Surrogate-model predictions

Task: estimate the surrogate r2SCAN+rVV10 result for R3m NiS(10-11) deposited on I4/mmm MoSi2(101).
Answer: separation work 2.37 J m⁻²

Task: estimate the surrogate r2SCAN+rVV10 result for P6_3/mcm Hf5Al3N(0001) deposited on R-3m SmSI(0001) (remark: this method failed a lab check: work of separation).
Answer: separation work 1 J m⁻²

Task: estimate the surrogate r2SCAN+rVV10 result for P6_3/mmc Ti2GaC(0001) deposited on Pmmn Ag3Sn(100).
Answer: separation work 3.59 J m⁻²

Task: estimate the surrogate r2SCAN+rVV10 result for P63/mmc Ti2GaN(0001) on P4/mmm TaRu(110).
Answer: separation work 5.32 J m⁻²

Q: What does surrogate r2SCAN+rVV10 give for P4/mmm TaRu(101) deposited on P6_3/mmc Lu(0001)?
A: The separation work is 3.79 J m⁻².

Q: What does surrogate r2SCAN+rVV10 give for Pm-3m NdB6(111) deposited on Fm-3m Au(100)?
A: The separation work is 1.93 J m⁻².

Q: What does surrogate r2SCAN+rVV10 give for P4/mmm Sr2Nb5O9(001) deposited on P4/mmm SrNb4O6(001)?
A: The separation work is 2.58 J m⁻².

Task: estimate the surrogate r2SCAN+rVV10 result for F-43m InSb(110) deposited on P-4m2 AlInP2(100) [zincblende (110)].
Answer: separation work 0.71 J m⁻²